# A fitted model's guesses for known or invented materials

Task: estimate the ML-PBE0 result for SrCdTi$_{2}$O$_{6}$ [C2/c, no. 15].
Answer: predicted band gap 5.87 eV

Q: What does ML-r2SCAN+rVV10 give for amorphous Al80Hf13Si7 oxynitride with 50% N (remark: a learned potential made the glass)?
A: The Young's modulus is 190 GPa.

Q: What does ML-r2SCAN with HSE06's shift give for amorphous 39.8Al$_{2}$O$_{3}$-37.2Ta$_{2}$O$_{5}$-23GeO$_{2}$ (mol%) (remark: a learned potential made the glass; this method failed a lab check)?
A: The predicted optical band gap E$_{g}$ from the Tauc plot is 4.94 eV.

Task: estimate the ML-r²SCAN result for Au5Ge2Pd2 [P-421m].
Answer: ΔE$_{f}$ -0.07 eV atom⁻¹

Task: estimate the ML-r2SCAN+U and HSE06 result for AgCoF$_{4}$ [P2$_{1}$/c, no. 14].
Answer: high-frequency dielectric constant 3.44

Q: What does ML-r²SCAN give for amorphous 69.3SiO$_{2}$-30.7Ta$_{2}$O$_{5}$ (mol%) (remark: a learned potential made the glass)?
A: The formation energy per atom (ΔE$_{f}$) is -2.92 eV atom⁻¹.

Task: estimate the ML-r²SCAN result for Na$_{2}$MnSn$_{2}$S$_{6}$ [C2/m, no. 12].
Answer: effective mass of electrons 0.78 m_0

Task: estimate the ML-r²SCAN result for Zr2TiNi2 [P4/mbm].
Answer: predicted band gap 0.00 eV

Task: estimate the ML model of the study of adsorption in HSE06 (starting from r2SCAN's structures) result for FeRh$_{2}$Cu (100) [Fm$\bar{3}$m, no. 225].
Answer: hybrid-DFT (HSE06) adsorption energy for *S -2.39 eV

Task: estimate the ML-r2SCAN+rVV10 result for ordered MgSe$_{0.5}$S$_{0.5}$ (11$\bar{2}$0) [P3m1, no. 156].
Answer: ionisation energy 6.47 eV

Q: What does ML-r2SCAN+rVV10 with HSE06 band edges give for hexagonal MoTe$_{2}$(0001)/orthorhombic LaRhO$_{3}$(001)?
A: The hole barrier from the film into the substrate is 0.30 eV.

Q: What does ML-r²SCAN give for Li$_{2}$Cd(SeO$_{3}$)$_{2}$ [R$\bar{3}$m, no. 166]?
A: The bulk modulus K is 55 GPa.

Q: What does an ML model of a learned potential give for amorphous Ta53Si29Sr18 oxide?
A: The mass density (ρ) is 5.46 g/cm^3.

Task: estimate the ML-HSE06 result for SrInGaAs$_{2}$ (22$\bar{1}$) [P$\bar{1}$, no. 2] (from the bulk band edges).
Answer: ionisation energy 3.85 eV

Task: estimate the ML-DD-RSH-CAM result for Mg on Na's site in K2Na4Be2O5 [P42/mnm] (remark: further charges may be stable).
Answer: (+/0) CTL above the VBM 6.33 eV

Task: estimate the ML-r²SCAN result for amorphous Ba$_{39}$Ga$_{6}$Te$_{55}$ (remark: a learned potential made the glass).
Answer: zero-frequency dielectric constant 17.9

Q: What does ML-r2SCAN+rVV10 with HSE06 band edges give for monolayer PtS2 on As(01-12) (remark: this method failed a lab check)?
A: The E$_{c}$ − E$_{F}$ at the interface is 0.59 eV.

Task: estimate the ML-r2SCAN+rVV10 result for amorphous Si$_{0.64}$Y$_{0.31}$P$_{0.05}$O$_{1.36}$N$_{0.34}$ (remark: a learned potential made the glass).
Answer: formation energy per atom (E$_{form}$) -2.82 eV atom⁻¹

Q: What does ML-r²SCAN give for MgCo2Zn [P63/mmc]?
A: The predicted band gap is 0.00 eV.

Task: estimate the ML-r²SCAN result for KAl$_{4}$CN$_{3}$ (011) [Cmcm, no. 63].
Answer: ionisation energy 3.20 eV

Q: What does ML-HSE06 give for the (021) surface of BaSiC2 [Cmce] (from the bulk band edges)?
A: The ionisation energy is 2.88 eV.

Task: estimate the ML-r2SCAN+rVV10 result for monolayer phosphorene on Sb(01-12).
Answer: ideal work of separation (unrelaxed) 0.40 J/m²

Q: What does ML-r²SCAN give for ZnIn$_{2}$O$_{2}$S$_{2}$ [P$\bar{4}$2m, no. 111]?
A: The ε$_{∞}$ (r2SCAN) is 5.49.

Q: What does ML-HSE06 give for Rb$_{2}$(SH)Br [P2$_{1}$/m, no. 11]?
A: The predicted band gap is 4.57 eV.